Surrogate-model predictions

BN [F-43m], Cu on B's site next to O on N's site | estimated HSE06 | pair binding energy (> 0 is attractive) for Cu_B× + O_N• ⇌ (Cu_B-O_N)•: 1.24 eV
beta-silicon nitride [P6₃/m, #176], Ti_Si–Zr_Si complex | estimated HSE06 | pair binding energy (> 0 is attractive) for Ti_Si′ + Zr_Si′′ ⇌ (Ti_Si-Zr_Si)′′′: -0.39 eV
alpha-gallium nitride, C_N–Y_Ga complex | estimated HSE06 | pair binding energy (> 0 is attractive) for n-type limit, EF = Ec: -0.43 eV
monoclinic gallium oxide, Ti_Ga–Kᵢ complex | ML-estimated HSE06 | pair binding energy (> 0 is attractive) for Ti_Ga× + Kᵢ• ⇌ (Ti_Ga-Kᵢ)•: 0.07 eV
4H-silicon carbide [P6₃mc, #186], Ca_C–Sc_C complex | ML-predicted HSE06 | pair binding energy (> 0 is attractive) for Ca_C′ + Sc_C′ ⇌ (Ca_C-Sc_C)′′: 0.68 eV
B4 zinc oxide, interstitial Cl adjacent to interstitial vanadium | estimated HSE06 | pair binding energy (> 0 is attractive) for Clᵢ• + vanadiumᵢ•• ⇌ (Clᵢ-vanadiumᵢ)•••: -0.71 eV
θ-Al2O3 [C2/m], C on O's site next to Nb on Al's site | surrogate HSE06 | pair binding energy (> 0 is attractive) for C_O× + Nb_Al•• ⇌ (C_O-Nb_Al)••: 0.66 eV
HfO2 [Pca21], Be on Hf's site next to Sr on Hf's site | ML-HSE06 | pair binding energy (> 0 is attractive) for Be_Hf× + Sr_Hf× ⇌ (Be_Hf-Sr_Hf)×: 2.13 eV
w-aluminum nitride, Ga_N–O_N complex | ML-estimated HSE06 | pair binding energy (> 0 is attractive) for Ga_N′ + O_N• ⇌ (Ga_N-O_N)×: 0.87 eV
cubic gallium arsenide, Br-on-As substitution complexed with an interstitial K atom | surrogate HSE06 | pair binding energy (> 0 is attractive) for Br_As•• + Kᵢ• ⇌ (Br_As-Kᵢ)•••: -0.57 eV
alpha-quartz GeO2 [P3121], C on Ge's site next to Cl on O's site | ML-estimated HSE06 | pair binding energy (> 0 is attractive) for neutral pair from neutral constituents: 1.35 eV
ordered Hf₀.₅Zr₀.₅O₂ [Pc, #7], Ga_Hf–Ta_Zr complex, modeled as an ordered alloy | ML-predicted HSE06 | pair binding energy (> 0 is attractive) for Ga_Hf′ + Ta_Zr• ⇌ (Ga_Hf-Ta_Zr)×: 0.35 eV
diamond cubic Si [Fd-3m], Bi on Si's site next to F on Si's site | ML-predicted HSE06 | pair binding energy (> 0 is attractive) for Bi_Si• + F_Si• ⇌ (Bi_Si-F_Si)••: 1.01 eV
alpha-quartz SiO2 [P3221], interstitial Cu next to interstitial H | ML-estimated HSE06 | pair binding energy (> 0 is attractive) for Cuᵢ′ + Hᵢ′ ⇌ (Cuᵢ-Hᵢ)′′: -0.35 eV
wurtzite BeO [P63mc], Li on Be's site next to Y on Be's site | surrogate HSE06 | pair binding energy (> 0 is attractive) for neutral pair from neutral constituents: 8.36 eV
InGaZnO₄ (IGZO) [P2/m, #10], V_Ga–V_In complex, modeled as an ordered alloy | ML-predicted HSE06 | pair binding energy (> 0 is attractive) for V_Ga× + V_In′′′ ⇌ (V_Ga-V_In)′′′: 0.59 eV
baddeleyite (zirconia), Cd_Zr–Ta_Zr complex | estimated HSE06 | pair binding energy (> 0 is attractive) for neutral pair from neutral constituents: 3.79 eV
molybdenite (molybdenum disulfide) [P6₃/mmc, #194], W_Mo–Fᵢ complex | estimated HSE06 | pair binding energy (> 0 is attractive) for p-type limit, EF = Ev: -0.1 eV
rhombohedral perovskite lanthanum aluminate, B_La–Zn_Al complex | estimated HSE06 | pair binding energy (> 0 is attractive) for B_La× + Zn_Al′ ⇌ (B_La-Zn_Al)′: 0.34 eV
tetragonal tin monoxide, Zn_Sn–Hᵢ complex | estimated HSE06 | pair binding energy (> 0 is attractive) for Zn_Sn′ + Hᵢ• ⇌ (Zn_Sn-Hᵢ)×: 0.64 eV